Machine-learning estimates, not calculations

crystal, symmetry, case, method, result
rutile TiO2, -, S on the O sublattice next to the Sc-on-Ti substitution, ML-HSE06, binding energy (attraction positive) for S_O(0) + Sc_Ti(-1) → S_O–Sc_Ti(-1) -0.05 eV
zinc-blende ZnSe, -, Ta on Zn's site next to interstitial Fe, surrogate HSE06, binding energy (attraction positive) for Ta_Zn(+1) + Fe_i(0) → Ta_Zn–Fe_i(+1) 0.27 eV
β-Ga2O3, -, complex of an arsenic atom occupying an oxygen site and silicon on the gallium site, ML-estimated HSE06, binding energy of the pair in charge state +7 -1.57 eV
InGaZnO4, P2/m, "complex of La on the Zn sublattice and Si on the Ga sublattice at nearest-neighbour separation, an ordered alloy", ML-HSE06, neutral complex dissociation energy -0.13 eV
HfZrO4, Pc, "nearest-neighbor pair of substitutional Re on the Zr sublattice and a Ga atom occupying a Zr site, an ordered alloy", ML-HSE06, binding energy associated with Ga_Zr(-1) + Re_Zr(+3) → Ga_Zr–Re_Zr(+2) 0.77 eV
silicon, -, Pt_Si-Fe_i pair, surrogate HSE06, reaction energy gain for Pt_Si(0) + Fe_i(+1) → Pt_Si–Fe_i(+1) 0.71 eV
bixbyite In2O3, -, Lu on In's site next to interstitial O, ML-estimated HSE06, complex binding energy for total charge -2 0.47 eV
alpha-Al2O3, R-3c, interstitial Ni as a nearest neighbour of Nb occupying one Al site, ML-estimated HSE06, association energy for Nb_Al(0) + Ni_i(0) → Nb_Al–Ni_i(0) 1 eV